Machine-learning estimates, not calculations

According to surrogate HSE06, B on the Si sublattice as a nearest neighbour of F at a site normally held by C in 4H-SiC (P63mc) (remark: shallow levels aren't counted) has a +2/+1 thermodynamic level (from VBM) of 1.81 eV.
According to surrogate HSE06, a Cr interstitial beside B on the Hf site in polar orthorhombic HfO2 (Pca21) (remark: shallow levels aren't counted) has a transition level above valence band (-4/-5) of 5.91 eV.
According to ML-estimated HSE06, a P atom occupying an O site next to a Fe interstitial in HfSiO4 (I41/amd) (remark: shallow levels aren't counted) has a +1/0 charge-state transition energy above the VBM of 3.69 eV.
According to estimated HSE06, the nearest-neighbour configuration of the P_O substitutional defect and the Sr-on-Zr substitution in baddeleyite (ZrO2) (remark: shallow levels aren't counted) has a transition level above valence band (+3/+1) of 2.66 eV.